Compound & Space group & Case & Theory & Remark & Result \\
\hline
rhombohedral MgV3Si2O8(10-17) slab & No. 166 & - & ML-r2SCAN+U & - & valence band maximum below the vacuum level 4.05 eV \\
orthorhombic Ca2Yb2Si6O17(112) slab & No. 66 & - & ML-DFT (r2SCAN) & - & valence band maximum below the vacuum level 6.14 eV \\
LaNb3O6 & P6322 & (0001) surface & ML-r2SCAN+rVV10 & - & valence band maximum below the vacuum level 2.29 eV \\
GaN(10-10)/ScPd3 interface & - & - & ML-r2SCAN with HSE06 band edges & this method failed a lab check & n-type barrier height 0.88 eV \\
cubic ZrIr3 & No. 221 & interchange of one Zr atom and one Ir atom, charge: 0 & ML-DFT (r2SCAN) & - & antisite pair formation energy (nearby sites) 3.40 eV \\
Ta2NiS6 bilayer & - & - & ML-r2SCAN+rVV10 & this method failed a lab check & interfacial work of separation 0.328 J/m^2 \\
rhombohedral Ba7Zr(BO3)6 & No. 148 & potassium substituting for barium (KBa) & ML-DD-RSH-CAM & further charges may be stable & acceptor ionization energy (0/-1) 2.22 eV \\
cubic ordered In0.75Ga0.25P & No. 215 & - & ML-DFT (r2SCAN) & - & mean linear CTE at room temperature 5.2 ×10⁻⁶ K⁻¹ \\